A fitted model's guesses for materials that may not exist.

ML-r²SCAN predicts that BaRh4Si12 in Im-3 has an average linear thermal expansion coefficient at 300 K of 9 10⁻⁶/K.

ML-r²SCAN predicts that the (1 5 1) CeTe3 surface in Cmcm has a work function Φ of 4.8 eV.

ML-PBEsol gives HfPtGe in Pnma a bulk modulus B of 193 GPa.

ML-HSE06 + SOC gives a Cd0.75Zn0.25Se/Ga0.875Al0.125Sb heterostructure, pseudomorphic on ZnSe0.75Te0.25(110) (remark: this method failed a lab check) a band offset VBM(Zn0.25Cd0.75Se) − VBM(Al0.125Ga0.875Sb) of -1.7 eV.

ML-r2SCAN+U predicts that MnNi2O4 in P21 has a CBM effective mass of 2.5 m0.

ML-r2SCAN with HSE06 band edges predicts that In on Ge's site in Mg2SnGeP4 in I-4 (in the growth that favours it most) (remark: further charges may be stable) has a formation energy (EF = Eg/2) of 0.6 eV.

ML-r²SCAN gives a CaTa gate on a-ZrO2 (remark: a learned potential made the glass) an unrelaxed work of separation of 3.2 J/m².

ML-r2SCAN+rVV10 with HSE06 band edges predicts that single-layer BiOCl supported on Sn(100) (remark: this method failed a lab check) has a ΦBn of -0.2 eV.

ML-HSE06 + SOC gives a Zn0.5625Cd0.4375S0.4375Se0.5625/GaP0.4375As0.5625 heterostructure, pseudomorphic on GaAs(001) (remark: this method failed a lab check) a band offset VBM(Zn0.5625Cd0.4375S0.4375Se0.5625) − VBM(GaAs0.5625P0.4375) of -0.9 eV.

ML-r2SCAN+rVV10 predicts that orthorhombic Ag2SO4(111)/rhombohedral B6P(10-11) (remark: this method failed a lab check) has a W_sep of 2.1 J/m².

ML-r2SCAN with HSE06 band edges predicts that antisite Zn on the Sb sublattice in Zn2Sb2O7 in C2/c (at the allowed chemical potentials that minimize its formation energy) (remark: further charges may be stable) has a formation energy (EF = Eg/2) of 4.9 eV.

ML-HSE06 gives the (1 0 -1) Ba2LaTi2CrO9 surface in P21 (from the bulk band edges) an ionization potential (IP) of 5.7 eV.

ML-r²SCAN predicts that the (2 0 -1) Zr8Os surface in C2/m has a surface energy per unit area of 1.7 J/m².

ML-r2SCAN+rVV10 predicts that bilayer NbPt2Te2 (remark: this method failed a lab check) has a work of separation W_sep of 0.40 J/m².

ML-r2SCAN+rVV10 with HSE06 band edges gives Na on S's site in NaCe5S8 in I-4 (remark: further charges may be stable) a (1+/0) defect level above the top of the valence band of 1.8 eV.

ML-r²SCAN predicts that WNiAl2 in P63/mmc has an average linear thermal expansion coefficient at 300 K of 8 10⁻⁶/K.

ML-r2SCAN+rVV10 gives Hf3Ru4Bi in Im-3m a modulus of elasticity in shear of 84 GPa.

ML-r²SCAN gives K11AgGa4F24 in R3 a static dielectric constant ε0 of 8.

ML-r²SCAN predicts that Ru3Tc on amorphous ZrO2 (remark: a learned potential made the glass; this method failed a lab check) has a Φm,eff of 4.4 eV.

ML-r2SCAN and r2SCAN+rVV10 predicts that SrAs4S7 in Cm has an ε_inf of 10.

ML-r2SCAN with HSE06 band edges predicts that a LaRh2 contact to β-Ga2O3(010) (remark: this method failed a lab check) has a ΦBn of 0.4 eV.

an ML model of the study of adsorption in HSE06+D4 (starting from r2SCAN's structures) predicts that the (01-18) LaPaO2 surface in R-3m has an E_ads of OH (HSE06+D4) of -2.1 eV.

ML-r²SCAN predicts that Cs4KRbMg2H10 in Immm has a CBM effective mass of 0.6 m0.

ML-r2SCAN with HSE06 band edges predicts that a Lu5Si3 contact to c-BN(001) (remark: this method failed a lab check) has a ΦBn of 3.2 eV.